# Properties predicted by machine learning for real and hypothetical materials (not calculations)

formula & space group & method & phonon free energy F$_{ph}$(50 K) [meV per atom] \\
\hline
Ba2Cu2CoO2S2 & I4/mmm & ML-r2SCAN & 33.8 \\
Bi$_{4}$Pd$_{4}$Zr$_{3}$ & No. 121 & ML-r2SCAN & 23.4 \\